Surrogate-model predictions

Fe on Al's site next to a vacancy of Al in alpha-Al2O3 (space group R-3c) was studied in ML-estimated HSE06, where its E<sub>bind</sub> for neutral pair from neutral constituents (positive if bound) equals 1.02 eV. C on N's site next to Zn on B's site in h-BN (space group P63/mmc) was studied in estimated HSE06, where its E<sub>bind</sub> for neutral pair from neutral constituents (positive if bound) equals 0.88 eV. Within estimated HSE06, the V<sub>Ge</sub>–Cu<sub>i</sub> complex in Ge (germanium) is found to have an E<sub>bind</sub> for n-type limit, E<sub>F</sub> = E<sub>c</sub> (positive if bound) of 1.71 eV. The Ca<sub>Sn</sub>–Nb<sub>Sn</sub> complex in rutile tin dioxide (space group P4<sub>2</sub>/mnm, #136) was studied in estimated HSE06, where its E<sub>bind</sub> for neutral pair from neutral constituents (positive if bound) equals 3.02 eV. Within surrogate HSE06, the Be<sub>C</sub>–S<sub>Si</sub> complex in 4H-silicon carbide (space group P6<sub>3</sub>mc, #186) is found to have an E<sub>bind</sub> for neutral pair from neutral constituents (positive if bound) of 5.67 eV. Within surrogate HSE06, As on O's site next to interstitial K in HfO2 (space group Pca21) is found to have an E<sub>bind</sub> for neutral pair from neutral constituents (positive if bound) of 3.75 eV. The P<sub>O</sub>–Li<sub>i</sub> complex in quartz (silica) (space group P3<sub>2</sub>21, #154) was studied in ML-HSE06, where its E<sub>bind</sub> for neutral pair from neutral constituents (positive if bound) equals 4.84 eV. The Be<sub>Zr</sub>–Be<sub>Zr</sub> complex in monoclinic zirconia was studied in estimated HSE06, where its E<sub>bind</sub> for (Be<sub>Zr</sub>-Be<sub>Zr</sub>)[-2] from Be<sub>Zr</sub>[-2] + Be<sub>Zr</sub>[0] (positive if bound) equals 1.17 eV. Within surrogate HSE06, Ge on B's site next to Hf on B's site in cubic BAs (space group F-43m) is found to have an E<sub>bind</sub> for E<sub>F</sub> = E<sub>v</sub> + E<sub>g</sub>/2 (positive if bound) of -0.46 eV. Within ML-estimated HSE06, the Ga<sub>Ge</sub>–N<sub>Ge</sub> complex in zinc blende Si<sub>0.5</sub>Ge<sub>0.5</sub> (atomically ordered alloy) is found to have an E<sub>bind</sub> for (Ga<sub>Ge</sub>-N<sub>Ge</sub>)[-1] from Ga<sub>Ge</sub>[-1] + N<sub>Ge</sub>[0] (positive if bound) of 0.2 eV. Within ML-HSE06, interstitial F next to interstitial N in wurtzite GaN (space group P63mc) is found to have an E<sub>bind</sub> for (F<sub>i</sub>-N<sub>i</sub>)[-2] from F<sub>i</sub>[-1] + N<sub>i</sub>[-1] (positive if bound) of 0.16 eV. The I<sub>N</sub>–Mg<sub>Si</sub> complex in beta-silicon nitride was studied in ML-estimated HSE06, where its E<sub>bind</sub> for neutral pair from neutral constituents (positive if bound) equals 8.14 eV. Within estimated HSE06, the Al<sub>Zn</sub>–S<sub>O</sub> complex in ZnO (zinc oxide) is found to have an E<sub>bind</sub> for (Al<sub>Zn</sub>-S<sub>O</sub>)[+1] from Al<sub>Zn</sub>[+1] + S<sub>O</sub>[0] (positive if bound) of -0.33 eV. Within ML-predicted HSE06, Ag on Si's site next to interstitial Co in diamond cubic Si (space group Fd-3m) is found to have an E<sub>bind</sub> for E<sub>F</sub> = E<sub>v</sub> + E<sub>g</sub>/2 (positive if bound) of 0.88 eV. Within ML-HSE06, the P<sub>La</sub>–Ni<sub>i</sub> complex in A-lanthanum oxide is found to have an E<sub>bind</sub> for (P<sub>La</sub>-Ni<sub>i</sub>)[+2] from P<sub>La</sub>[+2] + Ni<sub>i</sub>[0] (positive if bound) of 1.04 eV. Within surrogate HSE06, the Cl<sub>O</sub>–P<sub>O</sub> complex in beta-gallium oxide is found to have an E<sub>bind</sub> for (Cl<sub>O</sub>-P<sub>O</sub>)[+2] from Cl<sub>O</sub>[+1] + P<sub>O</sub>[+1] (positive if bound) of -0.13 eV. The V<sub>Sn</sub>–Co<sub>i</sub> complex in α-tin monoxide (space group P4/nmm, #129) was studied in ML-estimated HSE06, where its E<sub>bind</sub> for (V<sub>Sn</sub>-Co<sub>i</sub>)[0] from V<sub>Sn</sub>[-2] + Co<sub>i</sub>[+2] (positive if bound) equals 2.29 eV. Within ML-estimated HSE06, Lu on Y's site next to Se on O's site in cubic Y2O3 (space group Ia-3) is found to have an E<sub>bind</sub> for (Lu<sub>Y</sub>-Se<sub>O</sub>)[+4] from Lu<sub>Y</sub>[0] + Se<sub>O</sub>[+4] (positive if bound) of 0.4 eV. The Al<sub>Ga</sub>–Hf<sub>In</sub> complex in InGaZnO<sub>4</sub> (IGZO) (space group P2/m, #10) (atomically ordered alloy) was studied in ML-estimated HSE06, where its E<sub>bind</sub> for E<sub>F</sub> = E<sub>v</sub> + E<sub>g</sub>/2 (positive if bound) equals 0.06 eV. The F<sub>Sb</sub>–Si<sub>Sb</sub> complex in GaSb (gallium antimonide) was studied in ML-predicted HSE06, where its E<sub>bind</sub> for neutral pair from neutral constituents (positive if bound) equals 0.56 eV. The Br<sub>P</sub>–Fe<sub>i</sub> complex in GaP (gallium phosphide) was studied in ML-HSE06, where its E<sub>bind</sub> for neutral pair from neutral constituents (positive if bound) equals 0.36 eV. The Zr<sub>Sc</sub>–Cu<sub>i</sub> complex in cubic scandium oxide (space group Ia-3, #206) was studied in surrogate HSE06, where its E<sub>bind</sub> for (Zr<sub>Sc</sub>-Cu<sub>i</sub>)[+3] from Zr<sub>Sc</sub>[+1] + Cu<sub>i</sub>[+2] (positive if bound) equals -0.46 eV. Within ML-estimated HSE06, Ti on Zn's site next to interstitial H in zinc-blende ZnSe (space group F-43m) is found to have an E<sub>bind</sub> for (Ti<sub>Zn</sub>-H<sub>i</sub>)[+3] from Ti<sub>Zn</sub>[+2] + H<sub>i</sub>[+1] (positive if bound) of -0.72 eV. The Na<sub>Ga</sub>–Nb<sub>Ga</sub> complex in GaAs (gallium arsenide) was studied in ML-predicted HSE06, where its E<sub>bind</sub> for n-type limit, E<sub>F</sub> = E<sub>c</sub> (positive if bound) equals 0.13 eV. Within estimated HSE06, the V<sub>C</sub>–K<sub>i</sub> complex in cubic diamond (carbon) is found to have an E<sub>bind</sub> for p-type limit, E<sub>F</sub> = E<sub>v</sub> (positive if bound) of 2.33 eV. Within ML-HSE06, the Cu<sub>Zr</sub>–Y<sub>Zr</sub> complex in ordered Hf<sub>0.5</sub>Zr<sub>0.5</sub>O<sub>2</sub> (space group Pc, #7) (atomically ordered alloy) is found to have an E<sub>bind</sub> for (Cu<sub>Zr</sub>-Y<sub>Zr</sub>)[-3] from Cu<sub>Zr</sub>[-2] + Y<sub>Zr</sub>[-1] (positive if bound) of -0.1 eV. Within ML-predicted HSE06, the O<sub>P</sub>–Sr<sub>In</sub> complex in InP (indium phosphide) is found to have an E<sub>bind</sub> for neutral pair from neutral constituents (positive if bound) of 2.49 eV.